Mg2 O6 Ta1 Te1 in #146 by ML-DFT (r2SCAN) (remark: without LO-TO splitting) -> highest Γ-point phonon frequency 753 cm^-1
film of HfRh3 on InAs(110) by ML-r2SCAN with HSE06 band edges (remark: this method failed a lab check) -> Schottky barrier to the conduction band -0.37 eV
Ga2O3 in R-3c, Tm on Ga's site, in the growth that favours it most by ML-r2SCAN with HSE06 band edges (remark: further charges may be stable) -> formation energy with the Fermi level at midgap 1.42 eV
Ti31Zn12Si3C22 in C2, (001) surface by an ML model of the study of adsorption in HSE06+D4 (starting from r2SCAN's structures) -> H adsorption energy (HSE06+D4) -0.65 eV
a-La0.73Ta0.27O1.77 by ML-r2SCAN+rVV10 (remark: a learned potential made the glass) -> formation energy -3.60 eV per atom
Ce1 Pb1 S4 Tl2 in #10, V_Pb center, at the chemical potential limit most favorable to the defect by ML-r2SCAN+rVV10 with HSE06 band edges (remark: further charges may be stable) -> formation energy with the Fermi level at midgap 0.42 eV
amorphous SiO2/HfO2 interface with 10.9×10¹⁴ cations per cm² (50% Sr, 50% Po) added as an oxide layer by ML-DFT (r2SCAN) (remark: a learned potential made the glass; this method failed a lab check; the HfO2 is largely crystalline) -> gate threshold voltage shift -1.078 V
Mg3 O12 Pd1 Sr4 in #5 by ML-DFT (r2SCAN) (remark: without LO-TO splitting) -> highest Γ-point phonon frequency 757 cm^-1